Estimated by a model fitted to DFT

We ran ML-r2SCAN+rVV10 on Fm-3m Co2MnAl(110) on I4/mmm Ba2SnO4(001) (remark: this method failed a lab check: work of separation) and found that its work per unit area to separate the interface into two free surfaces is 0.97 J/m2.
We ran ML-r2SCAN+rVV10 on W (110) in contact with LaOCl (001) (remark: this method failed a lab check: a work of adhesion's change between two substrates) and found that its reversible work per unit area to separate the interface into two free surfaces is 0.65 J/m2.
We ran ML-r2SCAN+rVV10 on orthorhombic PtGe (001) on an orthorhombic Ni2Si (100) substrate and found that its work per unit area to separate the interface into two free surfaces is 2.82 J/m2.
We ran ML-r2SCAN+rVV10 on A15 W (100) on a B2 TlCl (110) substrate (remark: this method failed a lab check: work of separation) and found that its work per unit area to separate the interface into two free surfaces is 1.32 J/m2.
We ran ML-r2SCAN+rVV10 on cubic SrCl2 (110) on a rhombohedral AlF3 (11-20) substrate and found that its work per unit area to separate the interface into two free surfaces is 0.74 J/m2.
When Sc (0001) in contact with W-terminated W2B (001) is calculated with ML-r2SCAN+rVV10 (remark: this method has passed no lab check, and failed one on pairs that react), the reversible work per unit area to separate the interface into two free surfaces is 4.54 J/m2.
We ran ML-r2SCAN+rVV10 on rhombohedral Ti8C5 (01-12) on a tetragonal MgSiAs2 (101) substrate (remark: this method failed a lab check: work of separation) and found that its work per unit area to separate the interface into two free surfaces is 1.88 J/m2.
We ran ML-r2SCAN+rVV10 on rhombohedral Sr2NI (10-11) on a tetragonal SnO2 (100) substrate and found that its work per unit area to separate the interface into two free surfaces is 0.98 J/m2.
When α-Al (110) on a cubic Si (110) substrate is calculated with ML-r2SCAN+rVV10 (remark: this method failed a lab check: work of separation), the work per unit area to separate the interface into two free surfaces is 1.99 J/m2.
We ran ML-r2SCAN+rVV10 on Pb (001) in contact with C49-type TiSi2 (010) (remark: this method has passed no lab check, and failed one on pairs that react) and found that its reversible work per unit area to separate the interface into two free surfaces is 1.3 J/m2.
When hexagonal La (0001) on a tetragonal CuAl2 (110) substrate is calculated with ML-r2SCAN+rVV10, the work per unit area to separate the interface into two free surfaces is 2.56 J/m2.
We ran ML-r2SCAN+rVV10 on body-centered cubic Na (100) on a tetragonal K2UO4 (001) substrate (remark: this method failed a lab check: work of separation) and found that its work per unit area to separate the interface into two free surfaces is 0.51 J/m2.